Machine-learning estimates, not calculations

* zinc-blende GaAs, C_i-Cr_i complex: ML-estimated HSE06 binding energy associated with C_i(-1) + Cr_i(0) → C_i–Cr_i(-1) 1.19 eV
* In0.5Ga0.5As, with In and Ga in alternate (001) planes (the real alloy is mostly random), Sn_In substitutional defect and a single Al atom replacing Ga side by side: ML-estimated HSE06 binding energy when E_F lies at the conduction band's bottom -0.02 eV
* bixbyite Y2O3, C_O-Si_Y complex: ML-predicted HSE06 binding energy (attraction positive) for C_O(+4) + Si_Y(+1) → C_O–Si_Y(+5) 1.9 eV
* alpha-quartz SiO2, Ga_O-Ga_Si pair: ML-predicted HSE06 binding energy (positive if they attract) (between neutral defects) 4.71 eV
* β-Ga2O3, complex of Y replacing a Ga atom and the O vacancy: ML-predicted HSE06 binding energy with pair and constituents neutral -0.02 eV
* periclase (MgO), 1NN complex of the C-on-O substitution with the K-on-Mg substitution: estimated HSE06 binding energy (positive if they attract) (C_O(-1) + K_Mg(-1) → C_O–K_Mg(-2)) -0.37 eV
* diamond-cubic Ge, Sn on Ge's site next to interstitial F: estimated HSE06 complex binding energy with E_F at mid-gap -0.01 eV
* rhombohedral LaAlO3 (R-3c), Li-on-Al substitution as a nearest neighbour of K at a site normally held by La: ML-estimated HSE06 binding energy (positive if they attract) (Fermi level at mid-gap) -0.67 eV
* ferroelectric orthorhombic HfO2, N in place of one O atom paired with Na in place of one Hf atom: ML-estimated HSE06 binding energy at E_F = the host's own trapped hole's level 2.34 eV
* c-BAs, Be_B-Mn_i pair: ML-predicted HSE06 reaction energy gain for Be_B(-1) + Mn_i(0) → Be_B–Mn_i(-1) 0.27 eV
* rutile TiO2, nearest-neighbour pair of Zr substituting for Ti and substitutional Mg on the Ti site: ML-predicted HSE06 binding energy (attraction positive) for Mg_Ti(-2) + Zr_Ti(0) → Mg_Ti–Zr_Ti(-2) -0.07 eV
* HfZrO4 (Pc), extra, interstitial Be atom beside a Mn_Zr substitution, an ordered alloy: ML-predicted HSE06 charge-neutral pair binding energy 5.53 eV